# Output of a DFT surrogate for known or invented materials (not calculations)

## ordered Cd0.5Mg0.5S (P-1, No. 2), T = 300 K
ML-DFT (r2SCAN) results
monoisotopic lattice thermal conductivity: 4 W/(m K)

## Be35NbO36 (P1, No. 1), T = 300 K
ML-DFT (r2SCAN) results
monoisotopic lattice thermal conductivity: 33 W/(m K)

## LiHg2GaS4 (I-42m), temperature: 300
ML-r2SCAN+rVV10 results
κ_L (avg., isotopically pure, 300 K, r2SCAN-BTE): 0.9 W/(m K)

## HfH2S (P-3m1, No. 164), T = 300 K
ML-r2SCAN+rVV10 results
monoisotopic lattice thermal conductivity: 19 W/(m K)

## BiHfSbO4S (P2_1/c, No. 14)
ML-DFT (r2SCAN) results
κ_L (avg., isotopically pure, 300 K, r2SCAN-BTE): 2.5 W/(m K)

## K2SiN2 (Ibam)
ML-DFT (r2SCAN) results
κ_L (avg., isotopically pure, 300 K, r2SCAN-BTE): 7 W/(m K)

## Mg2BiF (Cmcm, No. 63), temperature: 300
ML-DFT (r2SCAN) results
κ_L (avg., isotopically pure, 300 K, r2SCAN-BTE): 1.5 W/(m K)

## KBi3W3O14 (P-1, No. 2), temperature: 300
ML-DFT (r2SCAN) results
κ_L (avg., isotopically pure, 300 K, r2SCAN-BTE): 1.2 W/(m K)

## MgAl3In3O10 (Amm2, No. 38), temperature: 300
ML-DFT (r2SCAN) results
κ_L (avg., isotopically pure, 300 K, r2SCAN-BTE): 12 W/(m K)

## Li2AgSb (Cmcm, No. 63), temperature: 300
ML-r2SCAN+rVV10 results
κ_L (avg., isotopically pure, 300 K, r2SCAN-BTE): 1.9 W/(m K)

## CdTe (cadmium telluride) (P6_3mc, No. 186), T = 300 K
ML-r2SCAN+rVV10 results
monoisotopic lattice thermal conductivity: 4 W/(m K)

## Rb2ZrNb2GeO12 (P1, No. 1), T = 300 K
ML-DFT (r2SCAN) results
monoisotopic lattice thermal conductivity: 1.3 W/(m K)

## Cs2Rb2BiSb3 (P21), temperature: 300
ML-DFT (r2SCAN) results
κ_L (avg., isotopically pure, 300 K, r2SCAN-BTE): 0.25 W/(m K)

## SrCa2Ga12O21 (Pmn2_1, No. 31), T = 300 K
ML-DFT (r2SCAN) results
monoisotopic lattice thermal conductivity: 1.3 W/(m K)

## Y4Hf3VCoN10 (P-1, No. 2), T = 300 K
ML-r2SCAN+rVV10 results
monoisotopic lattice thermal conductivity: 5 W/(m K)

## AgCuKSnO4 (I-4, No. 82), T = 300 K
ML-DFT (r2SCAN) results
monoisotopic lattice thermal conductivity: 1.5 W/(m K)

## Sc2Si2O7 (scandium disilicate) (Fmmm, No. 69)
ML-DFT (r2SCAN) results
κ_L (avg., isotopically pure, 300 K, r2SCAN-BTE): 9 W/(m K)

## La3Ge3Te6As17 (Cm)
ML-r2SCAN+rVV10 results
κ_L (avg., isotopically pure, 300 K, r2SCAN-BTE): 1.5 W/(m K)

## ordered Ge0.4375Si0.5625 (Pm, No. 6), T = 300 K
ML-DFT (r2SCAN) results
monoisotopic lattice thermal conductivity: 41 W/(m K)

## Ba3CdBiH6O9 (P2_1/c, No. 14), T = 300 K
ML-DFT (r2SCAN) results
monoisotopic lattice thermal conductivity: 1.1 W/(m K)

## LaCuS2 (P2_1/c, No. 14), T = 300 K
ML-DFT (r2SCAN) results
monoisotopic lattice thermal conductivity: 1.4 W/(m K)

## Mg3C4N2 (P321, No. 150), T = 300 K
ML-DFT (r2SCAN) results
monoisotopic lattice thermal conductivity: 7 W/(m K)

## MgRbS3 (C2/m, No. 12), T = 300 K
ML-r2SCAN+rVV10 results
monoisotopic lattice thermal conductivity: 1.5 W/(m K)

## Rb2Sn3O7 (Pnma, No. 62)
ML-DFT (r2SCAN) results
κ_L (avg., isotopically pure, 300 K, r2SCAN-BTE): 5 W/(m K)